The ML-estimated transverse sound velocity of ScSbO4 is 4.38 km/s.
The ML-estimated enthalpy of formation of MgH4Br2O2 is -1.4 eV per atom.
The ML-estimated bulk modulus B of Sr0.42Co4As10.36Sn1.64 (Im-3) is 106 gigapascals.
The ML-estimated coefficient of linear thermal expansion of Zr2Se2PdS4 is 14.9 10⁻⁶/K.
The ML-estimated polycrystalline Young's modulus of Ho6P2WO17 is 237 GPa.
The ML-estimated hardness H of Se8Si2B3 is 13.9 GPa.
The ML-estimated elastic constant C13 of AgTmSe2 is 47.4 GPa.
The ML-estimated highest optical phonon frequency of Cd3GeO is 320 cm-1.
The ML-estimated a lattice parameter of tetragonal AgRbS [P4/nmm, No. 129] is 0.462 nm.
The ML-estimated forbidden gap of Hf2Ba3S7 is 1.06 eV.
The ML-estimated unit-cell parameter c of hexagonal LiCeGe (P6_3mc, No. 186) is 0.678 nm.
The ML-estimated Debye temperature of hexagonal SnNb2N [P6_3/mmc, No. 194] is 300 kelvin.
The ML-estimated C_11 of Al3SbAs2 is 95 GPa.
The ML-estimated enthalpy of formation of Sr5Si4 is -0.51 eV per atom.
The ML-estimated coefficient of linear thermal expansion of R-3 Zr3Ru4 is 7.6 10⁻⁶/K.
The ML-estimated bulk modulus B of CoKB4 is 96 gigapascals.